ordered Ga0.875Al0.125P [#216], P–Ga antisite pair, charge: 0; ML-r2SCAN+rVV10; formation energy of a close antisite pair 2.72 eV
lanthanum pyrosilicate [#2], Si–La antisite pair, charge: 0; ML-r2SCAN+rVV10; formation energy of a close antisite pair 5.65 eV
Zr3RhN [#63], Rh–Zr antisite pair, charge: 0; ML-DFT (r2SCAN); formation energy of a close antisite pair 3.85 eV
CsGdMnS3 [#63], Cs–Gd antisite pair, charge: 0; ML-r2SCAN+rVV10; formation energy of a close antisite pair 2.88 eV
MoNi4P [#62], P–Ni antisite pair, charge: 0; ML-DFT (r2SCAN); formation energy of a close antisite pair 2.15 eV
Be2B2PN5 [C2], B and N on each other's sites, charge: 0; ML-DFT (r2SCAN); formation energy of a close antisite pair 8.09 eV
LaIrIn [#189], In–La antisite pair, charge: 0; ML-DFT (r2SCAN); formation energy of a close antisite pair 1.51 eV
Na2LiAlP2 [#64], Li–P antisite pair, charge: 0; ML-DFT (r2SCAN); formation energy of a close antisite pair 2.77 eV
ScVSi [#62], V–Si antisite pair, charge: 0; ML-DFT (r2SCAN); formation energy of a close antisite pair 2.49 eV
La2MnZrS6 [P21/c], Zr and La on each other's sites, charge: 0; ML-DFT (r2SCAN); formation energy of a close antisite pair 1.73 eV
LaMgCuZn [#216], Mg–Cu antisite pair, charge: 0; ML-DFT (r2SCAN); formation energy of a close antisite pair 0.28 eV
MgAu2F8 [#14], Au–Mg antisite pair, charge: 0; ML-DFT (r2SCAN); formation energy of a close antisite pair 2.15 eV
Ca3Co2O6 [R-3c], Ca and Co on each other's sites, charge: 0; ML-r2SCAN+U; formation energy of a close antisite pair 2.58 eV
Mg4Zn7O11 [#9], Zn–Mg antisite pair, charge: 0; ML-DFT (r2SCAN); formation energy of a close antisite pair -0.08 eV
SrPt4Sn2 [#140], Pt–Sn antisite pair, charge: 0; ML-DFT (r2SCAN); formation energy of a close antisite pair 1.92 eV
BiY2S4 [#126], Bi–Y antisite pair, charge: 0; ML-r2SCAN+rVV10; formation energy of a close antisite pair 1.42 eV